Approximate values from a learned model for real and hypothetical materials

Q: What does ML-r²SCAN give for Al4V4IrPdAu3 [P4mm, no. 99]?
A: The largest intraband plasma frequency is 3.39 eV.

Q: What does ML-r²SCAN give for Y4Ga3Sn [Pmm2, no. 25]?
A: The ratio of bulk modulus to shear modulus is 1.51.